Approximate values from a learned model for possibly hypothetical materials

compound & symmetry & functional & ion-clamped dielectric constant from the HSE06 hybrid functional \\
\hline
Al4Si3SnPb4O18 & Pbcn & ML-HSE06, on the structure from r²SCAN+U & 3.57 \\